Estimates from a network trained on simulations

Calculations on La0.75Ti0.15Al0.07Zr0.03O1.59 glass with ML-r2SCAN+rVV10 (remark: a learned potential made the glass) yield a density of 5.81 g cm⁻³.
With ML-r2SCAN+rVV10, we obtain for Hf0.7Al0.15Si0.15O1.925 glass (remark: a learned potential made the glass) a density of 7.64 g cm⁻³.
Calculations on amorphous Ge53Sb17La2S28 with ML-r2SCAN+rVV10 (remark: a learned potential made the glass) yield a density of 4.69 g cm⁻³.
Calculations on In0.86Sn0.11Zn0.03O1.54 glass with ML-r2SCAN+rVV10 (remark: a learned potential made the glass) yield a density of 6.85 g cm⁻³.
Calculations on Mg0.41Ti0.32Nb0.27O1.725 glass with ML-r2SCAN+rVV10 (remark: a learned potential made the glass) yield a density of 4.05 g cm⁻³.
With ML-r2SCAN+rVV10, we obtain for amorphous Ti84Si16 oxide (remark: a learned potential made the glass) a density of 3.60 g cm⁻³.
Calculations on glassy B6Fe12Ni82 with ML-DFT (r2SCAN) (remark: a learned potential made the glass) yield a density of 8.68 g cm⁻³.
Calculations on B0.78Mg0.22O1.39 glass with ML-r2SCAN+rVV10 (remark: a learned potential made the glass) yield a density of 2.20 g cm⁻³.
Calculations on amorphous Pt86Bi14 oxide with ML-r2SCAN+rVV10 (remark: a learned potential made the glass) yield a density of 8.22 g cm⁻³.
With ML-r2SCAN+rVV10, we obtain for AlSiOxNy glass (Al:Si = 72:28, O:N = 61:39) (remark: a learned potential made the glass) a density of 3.04 g cm⁻³.
Calculations on amorphous Mg72Zr28 oxide with ML-r2SCAN+rVV10 (remark: a learned potential made the glass) yield a density of 3.90 g cm⁻³.
With ML-r2SCAN+rVV10, we obtain for Zn0.64W0.25Ge0.11O1.61 glass (remark: a learned potential made the glass) a density of 5.84 g cm⁻³.